ML estimates for possibly hypothetical materials (not first-principles results).

Formula & Method & Remark & Electron barrier [eV] \\
\hline
P42/mnm IrO2(100) on R-3m GeSb2Te4(0001) & ML-r²SCAN+rVV10 with HSE06 band edges & this method failed a lab check & 0.2 \\